# ML estimates

ML-r2SCAN+rVV10 shifted to the HSE06 gap run on Sr2OSe in P4/nmm finished: n(E ⊥ c) at 589 nm = 2.1
ML-r2SCAN shifted to the HSE06 gap run on tetragonal CuFe2InS4 in #121 finished: n(E ⊥ c) at 589 nm = 2.9
ML-r2SCAN+rVV10 shifted to the HSE06 gap run on Cs3Ag9Te5W3Se7 in P3m1 finished: n(E ⊥ c) at 589 nm = 3.1
ML-r2SCAN+rVV10 shifted to the HSE06 gap run on RbI2 in I4/mmm finished: n(E ⊥ c) at 589 nm = 2.0